Properties predicted by machine learning for possibly hypothetical materials

P6/mmm Li3N(10-10) on R-3m GaGeTe(0001)
functional: ML-r²SCAN+rVV10 with HSE06 band edges
valence offset (film less substrate): 0.26 eV

Ca2O(TeO4) in C2/m, (20-1) surface, from the bulk band edges
functional: ML-r²SCAN
ionization energy: 5.71 eV

ML HfS2 on a NiAl(110) electrode
functional: ML-r²SCAN+rVV10
unrelaxed work of separation: 0.57 J/m²

SrZr2O6 in No. 12, (11-1) face
functional: ML-r²SCAN
ionization energy: 6.01 eV

Ba4Pt2Br in R-3m, (01-18) surface
functional: ML-r²SCAN+rVV10
work function: 2.31 eV

amorphous SiO2/HfO2 with a mixed-oxide dipole layer (75% Ta, 25% Tb)
functional: ML-r²SCAN
remark: a learned potential made the glass; this method failed a lab check; the HfO2 is largely crystalline
threshold shift: -0.156 V

C32H30S2 in No. 2
functional: ML-r²SCAN+rVV10
formation energy: 0.00 eV/atom

SrNi3Ru3 in No. 176
functional: ML-r²SCAN+rVV10, from the Fermi surface
mean plasma frequency: 2.74 eV

amorphous Co72Ge17Sc11
functional: ML-r²SCAN
remark: a learned potential made the glass
formation energy: -0.07 eV/atom

Mg5Zr in No. 2
functional: ML-r²SCAN, quasi-harmonic to first order
mean linear thermal expansion at 300 K by r2SCAN: 17.3 10⁻⁶/K

hexagonal Cr2AlC(10-10)/tetragonal Ba2ZnN2(001) junction, lattice match 2
functional: ML-r²SCAN+rVV10
remark: this method failed a lab check
work of separation: 0.98 J/m²

Mn(HSO4)2 in No. 14
functional: ML-r²SCAN+U
bulk modulus: 33.2 GPa

amorphous SiO2/HfO2 with a mixed-oxide dipole layer (75% Lu, 25% Ra)
functional: ML-r²SCAN
remark: a learned potential made the glass; this method failed a lab check; the HfO2 is largely crystalline
threshold shift: -0.492 V

double-layer MnCoTe4
functional: ML-r²SCAN+rVV10
remark: this method failed a lab check
work of separation: 0.512 J/m²

R-3 ZnTiO3(0001) on Pm-3m BaSnO3(100)
functional: ML-r²SCAN+rVV10 with HSE06 band edges
valence offset (film less substrate): -0.61 eV

MgZnSnGeN4 in No. 2, temp. 300 K
functional: ML-r²SCAN
isotopically pure lattice thermal conductivity: 35 W/(m K)

Nb2Ru2Bi in No. 115
functional: ML-r²SCAN
bulk modulus: 179 GPa

Sr8Bi5As in No. 7
functional: ML-r²SCAN+rVV10
bulk modulus: 32.9 GPa

Ti(0001) deposited on TiO2(001) (brookite type)
functional: ML-r²SCAN+rVV10 with HSE06 band edges
electron barrier: 0.25 eV

Zr2P in R3m, (02-21) surface
functional: ML-r²SCAN
work function: 3.66 eV

InSr3As3 in No. 62
functional: ML-r²SCAN+rVV10
hole mass: 0.58 m_e

CaBiGaB2O7 in No. 5
functional: ML-r²SCAN
shear modulus: 50 GPa

In0.75Al0.25As/In0.3125Ga0.6875Sb interface on a (001) InAs substrate
functional: ML-HSE06 with spin–orbit coupling
remark: this method failed a lab check
hole barrier from the first layer into the second: -0.80 eV

KSn2Cl5 in No. 140, (100) face
functional: ML-r²SCAN+rVV10
surface energy: 0.23 J/m2